Estimates, from a fitted model

For each compound: ML-estimated band-gap energy [electron-volts]; ML-estimated Debye θ [K]; ML-estimated thermal conductivity [W m⁻¹ K⁻¹]; ML-estimated formation enthalpy [eV/atom]; ML-estimated highest phonon frequency [cm⁻¹]
LiAlN14: 5.1, 332, 2.89, 0.32, 2317
Bi₀.₁₆Sb₁.₈₄Te₃: 0.23, 165, 1.18, -0.13, 162
S₄Sm₂Sr: 2.8, 279, 1.66, -2.39, 307
Ga₁.₆₄Cu₀.₅Se₂.₃₆: 1.7, 268, 3.59, -0.68, 261
I₆K₂Se: 1.3, 113, 0.497, -0.69, 191
Na₂Bi₀.₂₅Sb₀.₇₅I₅O₁₅: 3.5, 232, 1.03, -0.72, 833
Li₀.₃₇₅Ag₀.₁₂₅GePb₁.₇₅S₄: 2.0, 199, 0.61, -0.55, 472
BiMn₀.₉₉In₀.₀₁VO₅: 1.8, 312, 1.72, -2.02, 891